ML estimates (not calculations):

Task: estimate the ML-r2SCAN+D3 result for amorphous Te0.66Ga0.18Ge0.16 (remark: a learned potential made the glass).
Answer: estimated band gap E_g excluding band-tail states 1.0 eV

Q: What does an ML model of a learned potential give for amorphous As95Sc5 oxynitride with 15% N?
A: The mass density (ρ) is 3.8 g/cm3.

Task: estimate the ML-r2SCAN+rVV10 result for HgPdBr6 [P-31c, #163].
Answer: m_h* 3.0 mₑ

Task: estimate the ML-r2SCAN+rVV10 result for amorphous Te0.72As0.16Ge0.12 (remark: a learned potential made the glass).
Answer: mass density (ρ) 5.4 g/cm3

Task: estimate the ML model of a dielectric-dependent hybrid + spin-orbit coupling result for La0.5Y0.5ScO3/SrSnO3 on KTa0.5Sb0.5O3(001) (remark: this method failed a lab check).
Answer: band offset VBM(first layer) − VBM(second layer) 0.8 eV

Q: What does ML-r2SCAN+rVV10 with HSE06 band edges give for 1L BiOI supported on HfTe2 (remark: this method failed a lab check)?
A: The barrier height Φ_Bn is 0.0 eV.

Task: estimate the ML-r²SCAN result for the YIn3/BeTe(001) contact.
Answer: interface energy E_int -0.1 J m-2

Q: What does an ML model of a dielectric-dependent hybrid + spin-orbit coupling give for the KTaO3–LaScO3 heterointerface on a (001) K0.5Ag0.5NbO3 substrate (remark: this method failed a lab check)?
A: The band offset CBM(second layer) − CBM(first layer) is 2.6 eV.

Q: What does ML-r²SCAN give for the (111) facet of Ti2MoIn [Fm-3m, #225]?
A: The vacuum work function is 4.1 eV.

Task: estimate the ML-r²SCAN result for KAgC2 [P4/mmm].
Answer: enthalpy of formation 0.3 eV/atom

Q: What does ML-r²SCAN give for amorphous Al0.4Si0.38La0.22Ox (remark: a learned potential made the glass)?
A: The per-atom formation energy is -3.2 eV/atom.

Task: estimate the ML-r2SCAN+rVV10 result for P21/m Ta2Se3(10-1) on Pm-3m CsCl(110) (remark: this method failed a lab check).
Answer: ideal work of separation 0.3 J m-2

Q: What does ML-r²SCAN give for a neutral vacant Ga site (VGa) in Na5Al2Ga3Si5 [P-6, #174] (Ga-rich growth conditions)?
A: The defect formation energy is 1.4 eV.

Q: What does ML-r²SCAN give for the (-221) facet of Ca2CuB2Au3Se8 [P-1, #2]?
A: The valence band maximum below the vacuum level is 5.3 eV.

Q: What does ML-r²SCAN give for the (100) facet of Li3TiMg4 [Im-3m, #229]?
A: The E_surf is 0.8 J m-2.

Q: What does ML-r²SCAN give for the (01-12) surface of Y3BiS2 [P-3m1]?
A: The vacuum work function is 3.0 eV.